Estimates for ideal, clean interfaces

{"compound": "Ni3C (10-14) (R-3c)/TiIr3 (110) (Pm-3m) junction", "method": "ML-predicted r2SCAN+rVV10", "work of separation W_sep [J m-2]": 4.95}
{"compound": "AgGaTe2 (101) (I-42d)/Ba2ZnO3 (001) (C2/c) junction", "method": "ML-predicted r2SCAN+rVV10", "work of separation W_sep [J m-2]": 0.94}
{"compound": "NbB (111) (Cmcm)/Ir3Si4 (100) (Pnma) junction", "method": "ML-predicted r2SCAN+rVV10", "work of separation W_sep [J m-2]": 4.27}
{"compound": "Ir3Si (001) (I4/mcm)/MgS (100) (Fm-3m) junction", "method": "ML-predicted r2SCAN+rVV10", "remark": "this method failed a lab check: work of separation", "work of separation W_sep [J m-2]": 1.6}
{"compound": "Fd-3m LiGa(111) on I4/mmm NbGa3(112)", "method": "ML-predicted r2SCAN+rVV10", "work of separation W_sep [J m-2]": 1.48}
{"compound": "Pm-3m LuPd(111) on P4/nmm LaCuOS(101)", "method": "ML-predicted r2SCAN+rVV10", "remark": "this method failed a lab check: work of separation", "work of separation W_sep [J m-2]": 1.91}
{"compound": "Mo3Ga (111) (Pm-3n)/Os (10-10) (P63/mmc) junction", "method": "ML-predicted r2SCAN+rVV10", "work of separation W_sep [J m-2]": 5.35}
{"compound": "MoO2 (−101) with an Al3Sc (111) overlayer", "method": "ML-predicted r2SCAN+rVV10", "remark": "this method has passed no lab check, and failed one on pairs that react", "work of separation W_sep [J m-2]": 2.58}
{"compound": "Si3Ge (112) (P-4m2) [diamond structure (110)]/SiGe (110) (F-43m) junction", "method": "ML-predicted r2SCAN+rVV10", "work of separation W_sep [J m-2]": 3.32}
{"compound": "MoSi2 (101) (I4/mmm)/Zn (0001) (P63/mmc) junction", "method": "ML-predicted r2SCAN+rVV10", "work of separation W_sep [J m-2]": 1.93}
{"compound": "TiSi2 (010) (Cmcm)/W5Si3 (110) (I4/mcm) junction", "method": "ML-predicted r2SCAN+rVV10", "work of separation W_sep [J m-2]": 4.05}
{"compound": "La-ended La2SiO5 (010) with a Cu (001) overlayer", "method": "ML-predicted r2SCAN+rVV10", "remark": "this method failed a lab check: a work of adhesion's change between two substrates", "work of separation W_sep [J m-2]": 0.96}
{"compound": "WSi2 (001) with a CuPd (110) overlayer", "method": "ML-predicted r2SCAN+rVV10", "remark": "this method has passed no lab check, and failed one on pairs that react", "work of separation W_sep [J m-2]": 4.02}
{"compound": "Ti2O3 (01-12) (R-3c)/VTc (110) (Pm-3m) junction", "method": "ML-predicted r2SCAN+rVV10", "work of separation W_sep [J m-2]": 3.08}
{"compound": "Fe3Si (111) (Fm-3m)/Al4C3 (0001) (R-3m) junction", "method": "ML-predicted r2SCAN+rVV10", "remark": "this method failed a lab check: work of separation", "work of separation W_sep [J m-2]": 2.54}
{"compound": "Hf3Si2 (100) (P4/mbm)/ErAs (100) (Fm-3m) junction", "method": "ML-predicted r2SCAN+rVV10", "work of separation W_sep [J m-2]": 2.07}
{"compound": "GeO2 (10-11) (P3121)/Cu3VSe4 (110) (P-43m) junction", "method": "ML-predicted r2SCAN+rVV10", "work of separation W_sep [J m-2]": 0.74}
{"compound": "Pm-3m Ca3SnO(110) on Fddd Sc2Te3(001)", "method": "ML-predicted r2SCAN+rVV10", "work of separation W_sep [J m-2]": 0.89}
{"compound": "Sb2Te (0001) (P-3m1)/Ti3O (0001) (P-31c) junction", "method": "ML-predicted r2SCAN+rVV10", "work of separation W_sep [J m-2]": 2.3}
{"compound": "Pm-3m HoHg(100) on P21/c La2Si2O7(011)", "method": "ML-predicted r2SCAN+rVV10", "remark": "this method failed a lab check: work of separation", "work of separation W_sep [J m-2]": 2.06}
{"compound": "Pm-3m ZrRu(100) on R-3m RbLuS2(10-11)", "method": "ML-predicted r2SCAN+rVV10", "remark": "this method failed a lab check: work of separation", "work of separation W_sep [J m-2]": 1.35}
{"compound": "SmRh (100) (Pm-3m)/BP (110) (F-43m) junction", "method": "ML-predicted r2SCAN+rVV10", "remark": "this method failed a lab check: work of separation", "work of separation W_sep [J m-2]": 3.19}
{"compound": "Cu2GeTe3 (010) (Imm2)/AgBr (100) (Fm-3m) junction", "method": "ML-predicted r2SCAN+rVV10", "remark": "this method failed a lab check: work of separation", "work of separation W_sep [J m-2]": 0.37}
{"compound": "Fm-3m PbF2(110) on Fd-3m ZnGa2O4(110)", "method": "ML-predicted r2SCAN+rVV10", "work of separation W_sep [J m-2]": 1.06}
{"compound": "MoN (10−10) with a Zr (0001) overlayer", "method": "ML-predicted r2SCAN+rVV10", "remark": "this method has passed no lab check, and failed one on pairs that react", "work of separation W_sep [J m-2]": 4.18}
{"compound": "MoP (10-10) (P-6m2)/Co2AlSi2 (0001) (P-3m1) junction", "method": "ML-predicted r2SCAN+rVV10", "work of separation W_sep [J m-2]": 2.51}
{"compound": "BaMgF4 (010) (Cmc21)/InN (11-20) (P63mc) junction", "method": "ML-predicted r2SCAN+rVV10", "work of separation W_sep [J m-2]": 0.5}
{"compound": "Pm-3m VRh3(100) on Pm-3m RuAl(110)", "method": "ML-predicted r2SCAN+rVV10", "work of separation W_sep [J m-2]": 5.06}
{"compound": "Cmcm ScSi(001) on F-43m ZnS(110)", "method": "ML-predicted r2SCAN+rVV10", "remark": "this method failed a lab check: work of separation", "work of separation W_sep [J m-2]": 1.09}
{"compound": "YRh2 (110) (Fd-3m)/ZrB12 (110) (Fm-3m) junction", "method": "ML-predicted r2SCAN+rVV10", "work of separation W_sep [J m-2]": 4.79}
{"compound": "VTc (100) (Pm-3m)/BaMg2Sb2 (0001) (P-3m1) junction", "method": "ML-predicted r2SCAN+rVV10", "remark": "this method failed a lab check: work of separation", "work of separation W_sep [J m-2]": 2.33}
{"compound": "CsCuO (110) (Cmcm)/Ca2ZnN2 (001) (I4/mmm) junction", "method": "ML-predicted r2SCAN+rVV10", "work of separation W_sep [J m-2]": 0.3}